Estimates from a network trained on simulations for known or invented materials (not first-principles results):

When monoclinic MnI$_{2}$O$_{6}$ in #4 is calculated with ML-HSE06, the ε$_{∞}$ is 3.7. When PdGe on O-terminated diamond(001) is calculated with ML-r2SCAN with HSE06 band edges (remark: this method failed a lab check), the E$_{c}$ − E$_{F}$ at the interface is 3.2 eV. We ran ML-r2SCAN on orthorhombic Fe$_{4}$MnSi$_{3}$(310) surface in #65 and found that its surface energy γ is 1.8 J m-2. When cubic InAu$_{2}$Eu(110) surface in #225 is calculated with ML-r2SCAN, the E$_{vac}$ − E$_{F}$ is 3.4 eV. We ran ML-r2SCAN on monoclinic ZnCa$_{2}$Se$_{2}$Br$_{2}$ in #12 and found that its electron effective mass m* is 0.5 mₑ. When orthorhombic IrRe$_{5}$Ti$_{6}$(110) surface in #71 is calculated with ML-r2SCAN, the surface energy γ is 3.1 J m-2. We ran ML-HSEsol on rhombohedral InMg$_{24}$Cd$_{7}$PTe$_{31}$ in #160 and found that its estimated band gap is 2.0 eV. When Co$_{54}$Pd$_{23}$Ta$_{10}$B$_{13}$ metallic glass is calculated with ML-r2SCAN (remark: a learned potential made the glass; the modulus is about 15% above a fully relaxed glass's), the modulus of elasticity is 136 GPa. When Hf$_{2}$Ga$_{3}$ on GaN(0001) is calculated with ML-r2SCAN with HSE06 band edges (remark: this method failed a lab check), the E$_{c}$ − E$_{F}$ at the interface is 0.3 eV. When a-Si$_{14}$Sb$_{11}$Te$_{53}$Se$_{22}$ is calculated with an ML model of a learned potential, the mass density ρ$_{m}$ is 4.8 g/cm3. We ran ML-HSE06 on rhombohedral ThC$_{2}$N$_{4}$ in #148 and found that its ε$_{∞}$ is 3.6. We ran ML-r2SCAN+U on monoclinic Co$_{2}$P$_{5}$O$_{16}$ in #13 and found that its m$_{h}$ is 9 mₑ. We ran ML-r2SCAN on the (121) surface of Sr2LaF7 in Immm and found that its surface energy γ is 0.5 J m-2. We ran an ML model of a dielectric-dependent hybrid+SOC on the β-Al$_{1.5}$In$_{0.25}$Ga$_{0.25}$O$_{3}$/β-(Al$_{x}$Ga$_{1-x}$)$_{2}$O$_{3}$ (x = 0.375) interface, coherently strained to ($\bar{2}$01)-oriented β-Al$_{0.75}$In$_{0.25}$GaO$_{3}$ (remark: this method failed a lab check) and found that its valence-band offset (β-Al$_{1.5}$In$_{0.25}$Ga$_{0.25}$O$_{3}$ minus β-Al$_{0.75}$Ga$_{1.25}$O$_{3}$) is -0.1 eV. When Pt2Pd in C2/m is calculated with ML-r2SCAN, the shear elastic modulus is 60 GPa. When Al0.6875Ga0.3125As0.25Sb0.75/GaP0.25Sb0.75 on In0.25Al0.75As(001) is calculated with ML-HSE06+SOC (remark: this method failed a lab check), the valence-band offset (Al$_{0.6875}$Ga$_{0.3125}$As$_{0.25}$Sb$_{0.75}$ minus GaP$_{0.25}$Sb$_{0.75}$) is -0.2 eV.